Approximate values: calculated results with some random noise added.

Going by approximate r²SCAN, the intergranular segregation free energy for La-doped Ag at 500 K should be -0.9 eV.
With approximate r²SCAN, the intergranular segregation free energy for Ge in Ru at 800 K is -0.9 eV.
Applied to Ga-doped Ru at 800 K, approximate r²SCAN gives the intergranular segregation free energy as about -0.7 eV.
The intergranular segregation free energy for K-doped Ta at 800 K, according to approximate r²SCAN, is about -1.90 eV.
The approximate r²SCAN value of the intergranular segregation free energy for Ni-doped Ag at 800 K is about -0.15 eV.
The predicted intergranular segregation free energy for Cd in Au at 850 K, using approximate r²SCAN, is about -0.4 eV.
The intergranular segregation free energy obtained with approximate r²SCAN for Cu-doped Pt at 500 K is 0.05 eV.
The approximate r²SCAN number for the intergranular segregation free energy of Ca in Ti at 500 K is -0.4 eV.
Going by approximate r²SCAN, the intergranular segregation free energy for I in W at 700 K should be about -2.5 eV.
If you need the intergranular segregation free energy for Os-doped Ta at 700 K, approximate r²SCAN gives -0.12 eV.
The approximate r²SCAN value of the intergranular segregation free energy for Li in Rh at 900 K is -0.2 eV.
Here the intergranular segregation free energy for Cu-doped Pt at 500 K is given by approximate r²SCAN as -0.08 eV.
If you need the intergranular segregation free energy for Mo-doped W at 800 K, approximate r²SCAN gives -0.33 eV.
For a system consisting of Sr-doped W at 850 K, the approximate r²SCAN intergranular segregation free energy is about -2.56 eV.
We consider Rh-doped Ir at 800 K, for which the approximate r²SCAN intergranular segregation free energy is 0.01 eV.
For I-doped Ta at 650 K, approximate r²SCAN gives the intergranular segregation free energy as -1.05 eV.
